# Values estimated by a neural network for known or invented materials (not simulated directly)

When Na2Li2SiO4(001) (space group P-1, No. 2) is calculated with ML-r2SCAN, the ionization potential (IP) is 4.57 eV. When a-SnO2-MgO-ZnO (25 mol% MgO and 8 mol% ZnO, balance SnO2) is calculated with ML-r2SCAN+rVV10 (remark: a learned potential made the glass), the Young modulus is 128 GPa. We ran ML-r2SCAN on a-Al60Se27In13 (remark: a learned potential made the glass) and found that its zero-frequency dielectric constant is 14.9. We ran ML-r2SCAN on Ba14In7PoCl7O23 (space group P21) and found that its bulk elastic modulus is 67 GPa. We ran ML-DD-RSH-CAM on a nitrogen dopant on a phosphorus site in AlGeP3 (space group Pnma, No. 62) (remark: further charges may be stable) and found that its (+/0) CTL above the VBM is 0.01 eV. When WCd7As16(011) (space group I222, No. 23) is calculated with ML-r2SCAN, the E_surf is 0.44 J/m^2. We ran ML-r2SCAN+rVV10 on a-Sn44Se42In14 (remark: a learned potential made the glass) and found that its energy of formation ΔEf is -0.24 eV per atom. We ran an ML model of a dielectric-dependent hybrid + SOC on the junction between β-In0.5Ga1.5O3 and β-Al0.25Ga1.75O3 grown on β-Al0.5Ga1.5O3(010) (remark: this method failed a lab check) and found that its ΔEc (β-Al0.25Ga1.75O3 relative to β-In0.5Ga1.5O3) is 0.81 eV.